Properties predicted by machine learning (not first-principles results)

crystal; space group; system; functional; result
Ac4MnOSe6; P6_3; -; ML-r2SCAN and HSE06; n_max − n_min 0.02
MgTaIr2; Fm-3m; -; ML-DFT-r2SCAN; transverse sound velocity 2.0 km s⁻¹
Y8NTe3Po3; R-3m; -; ML-r2SCAN+rVV10; lowest plasmon frequency 15 eV
ScPBi; Pnma; -; ML-DFT-HSE06; estimated E_gap with SO coupling 0.0 eV
Ti3V3FeAg2I22; I222; -; ML-r2SCAN+U+rVV10 shifted to the HSE06 gap; reciprocal dispersive power 7
NaScW2O8; C2/c; at 300 K; ML-DFT-r2SCAN; thermal-conductivity-weighted median phonon lifetime 7 ps
C10H11NAg; P-1; -; ML-DFT-r2SCAN; r2SCAN E_g w/o SOC 2.8 eV
SrYAgS3; Cmcm; -; ML-DFT-r2SCAN; B/G 2.6